rhombohedral MgMnSc₂O₆ (R3̄) was studied in ML-r2SCAN+U, where its predicted direct-gap volume deformation potential a_V equals -4.44 eV.
Within ML-r2SCAN+rVV10, triclinic Cs₂RbTb₂Br₉ (P1̄) (absolute temperature 300 K) is found to have a percent of lattice heat conduction due to interband phonon tunneling of 43.5.